Machine-learning estimates, not calculations

Calculations on I4/mcm Nb$_5$Si$_3$(110) grown on P6$_3$/mmc Hf(10-11) with ML-r²SCAN+rVV10 yield a work of separation (WoS) of 4 J/m2. Calculations on Fm-3m ZrC(100) on Im-3m W(100) with ML-r²SCAN+rVV10 yield a work of separation (WoS) of 3.6 J/m2.